Surrogate-model predictions

Task: estimate the ML-estimated hybrid DFT (HSE06) result for I on O's site next to interstitial Cr in monoclinic HfO2 (P21/c) (remark: shallow levels aren't counted).
Answer: (+5/+4) transition level above the valence band 0.89 eV

Q: What does surrogate hybrid DFT (HSE06) give for Si_C-Niᵢ in cubic C (Fd-3m)?
A: The pair binding energy (Si_C⁰ + Niᵢ⁻¹ → (Si_C–Niᵢ)⁻¹, energy cost of separating the pair) is 0.53 eV.

Q: What does ML-estimated hybrid DFT (HSE06) give for Si_O-Sn_Al in rhombohedral perovskite LaAlO₃ (remark: shallow levels aren't counted)?
A: The (+1/0) donor level above the valence band is 3.05 eV.

Q: What does ML-hybrid DFT (HSE06) give for P_In-Sr_In in c-In₂O₃?
A: The pair binding energy (Fermi energy at the conduction band edge, energy cost of separating the pair) is 1.16 eV.

Task: estimate the estimated hybrid DFT (HSE06) result for Ag on Si's site next to interstitial Na in alpha-quartz SiO2 (P3221) (remark: shallow levels aren't counted).
Answer: (0/−1) acceptor level above the valence band 2.23 eV

Q: What does estimated hybrid DFT (HSE06) give for P_Zr-Oᵢ in monoclinic ZrO₂?
A: The pair binding energy (P_Zr⁻¹ + Oᵢ⁻² → (P_Zr–Oᵢ)⁻³, energy cost of separating the pair) is 0.4 eV.

Task: estimate the estimated DFT (r2SCAN) result for Br migration by the interstitial mechanism in Al2O3 (R-3c) (corundum, charge +3).
Answer: migration barrier 2.69 eV

Q: What does surrogate hybrid DFT (HSE06) give for Al on Zr's site next to Sr on Hf's site in HfZrO4 (Pc) (an ordered alloy)?
A: The pair binding energy (Fermi energy at mid-gap, energy cost of separating the pair) is 0.04 eV.

Task: estimate the ML-DFT (r2SCAN) result for diffusion of interstitial chlorine in zircon-type HfSiO₄ (q = +3).
Answer: migration barrier 0.86 eV

Q: What does estimated hybrid DFT (HSE06) give for a vacancy of O next to interstitial Be in wurtzite ZnO (P63mc)?
A: The pair binding energy (Fermi energy at the valence band edge, energy cost of separating the pair) is -1.54 eV.

Q: What does estimated hybrid DFT (HSE06) give for Cl_N-Ge_Ga in wurtzite GaN (remark: shallow levels aren't counted)?
A: The (+3/+1) transition level above the valence band is 2.09 eV.

Q: What does ML-predicted hybrid DFT (HSE06) give for O on N's site next to interstitial Fe in BN (F-43m) (remark: shallow levels aren't counted)?
A: The (+3/+2) triple donor level above the valence band is 0.32 eV.

Q: What does estimated hybrid DFT (HSE06) give for In_Ga-Nb_Ga in beta-Ga₂O₃?
A: The pair binding energy (In_Ga⁰ + Nb_Ga⁺¹ → (In_Ga–Nb_Ga)⁺¹, energy cost of separating the pair) is 0.03 eV.

Q: What does ML-estimated hybrid DFT (HSE06) give for diffusion of interstitial palladium in anatase TiO₂ (q = 0)?
A: The migration barrier is 0.87 eV.

Q: What does surrogate DFT (r2SCAN) give for vanadium migration by the interstitial mechanism in SiC (F-43m) (3C, charge 0)?
A: The migration barrier is 2.33 eV.

Task: estimate the surrogate hybrid DFT (HSE06) result for a vacancy of In next to interstitial Li in zinc-blende InP (F-43m) (remark: shallow levels aren't counted).
Answer: (+1/0) donor level above the valence band 0.18 eV

Task: estimate the estimated hybrid DFT (HSE06) result for Crᵢ-Feᵢ in diamond cubic Si (Fd-3m).
Answer: pair binding energy (Crᵢ⁺¹ + Feᵢ⁰ → (Crᵢ–Feᵢ)⁺¹, energy cost of separating the pair) 0.45 eV

Task: estimate the ML-hybrid DFT (HSE06) result for Cl_Ge-P_Ge in diamond-cubic Ge.
Answer: pair binding energy (neutral defects, energy cost of separating the pair) 1.32 eV

Q: What does ML-hybrid DFT (HSE06) give for P_As-Ti_Ga in zinc-blende GaAs (F-43m) (remark: shallow levels aren't counted)?
A: The (+1/0) donor level above the valence band is 0.59 eV.

Task: estimate the surrogate hybrid DFT (HSE06) result for diffusion of interstitial carbon in α-quartz GeO₂ (q = +4).
Answer: migration barrier 1.31 eV

Task: estimate the surrogate hybrid DFT (HSE06) result for Ta on Sn's site next to interstitial Be in rutile SnO2 (P42/mnm).
Answer: pair binding energy (neutral defects, energy cost of separating the pair) -0.47 eV

Q: What does ML-predicted hybrid DFT (HSE06) give for diffusion of interstitial iron in wurtzite BeO (q = +3)?
A: The migration barrier is 1.69 eV.

Q: What does ML-predicted hybrid DFT (HSE06) give for As_O-N_O in ceria (CeO₂) (Fm-3m)?
A: The pair binding energy (As_O⁻¹ + N_O⁻¹ → (As_O–N_O)⁻², energy cost of separating the pair) is 0.19 eV.

Task: estimate the estimated hybrid DFT (HSE06) result for Cu on In's site next to interstitial O in CuAu-I ordered InGaAs2 (P-4m2) (an ordered alloy).
Answer: pair binding energy (Fermi energy at the valence band edge, energy cost of separating the pair) 0.34 eV

Q: What does surrogate hybrid DFT (HSE06) give for Cl on S's site next to interstitial K in 2H-WS2 (P63/mmc) (remark: shallow levels aren't counted)?
A: The (+2/+1) double donor level above the valence band is 0.74 eV.

Q: What does estimated hybrid DFT (HSE06) give for C_N-Na_Si in beta-Si₃N₄?
A: The pair binding energy (neutral defects, energy cost of separating the pair) is 2.69 eV.

Q: What does surrogate hybrid DFT (HSE06) give for P_Ge-Pd_Ge in zinc-blende SiGe (F-43m) (ordered alloy structure)?
A: The pair binding energy (P_Ge⁺¹ + Pd_Ge⁻² → (P_Ge–Pd_Ge)⁻¹, energy cost of separating the pair) is 0.66 eV.